Crystal, Space group, Case, Method, Remark, Result
ordered MgBr0.5I1.5, "R-3m, no. 166", selenium substitutional on bromine, ML-HSE06, further charges may be stable, ε(0/−) − Ev 1.33 eV
Be3Mn4Si3O12S, "P-43n, no. 218", -, ML-HSE06, -, high-frequency dielectric constant 2.91
"rhombohedral Ba3As2O8(01-12)/tetragonal WO3(001) junction, fit 2", -, -, ML-r²SCAN+rVV10, this method failed a lab check, interface separation energy 0.57 J m-2
RhTe2/1L ZrS2, -, -, ML-r²SCAN+rVV10, -, unrelaxed interfacial cleavage energy 0.28 J m-2
CdGa4As4Se, "R3m, no. 160", -, ML-r²SCAN+rVV10, -, "κL (avg., isotopically pure, 300 K, r2SCAN-BTE) 11.6 W/(m K)"
Sc4GaFeNiPd, P4/mmm, -, ML-r2SCAN, -, predicted band gap Eg 0.00 eV
TaN(100)/1L InSe, -, -, ML-r²SCAN+rVV10 with HSE06 band edges, this method failed a lab check, n-type SBH 0.59 eV
C14H16CdN2S6, "P2_1/c, no. 14", -, ML-r²SCAN+rVV10, -, mh 7.8 m_e
NaSr2NpO6, "P2_1/c, no. 14", calcium substitutional on sodium, ML-DD-RSH-CAM, further charges may be stable, ε(0/−) − Ev 4.18 eV
BiCo2AlS6, "P-62m, no. 189", -, ML-r2SCAN, -, predicted band gap Eg 0.50 eV
La6ZnSi2, "Immm, no. 71", -, ML-r2SCAN, -, G 20.7 GPa
HfOs/In2AsP(001) interface, -, -, ML-r²SCAN with HSE06 band edges, this method failed a lab check, n-type SBH -0.09 eV
PbSe, "Fm-3m, no. 225", hydrogen at an interstitial site, "an ML model of the study of a defect (r²SCAN+rVV10, against HSE06's band edges)", further charges may be stable, "defect formation energy (DFE) with EF at the center of the band gap, under defect-favoring growth conditions 1.72 eV"
Zr5SnSi2, I4/mcm, (211) surface, ML-r2SCAN, -, surface energy 1.85 J m-2
K2Ga(CO3)(PO4), "P2_1/m, no. 11", -, ML-HSE06, -, predicted band gap Eg 6.16 eV
"GaAs/In0.375Al0.625As0.6875Sb0.3125 heterojunction, coherently strained to (001)-oriented GaAs", -, -, ML-HSE06 with spin–orbit coupling, this method failed a lab check, band offset VBM(GaAs) − VBM(In0.375Al0.625As0.6875Sb0.3125) -0.36 eV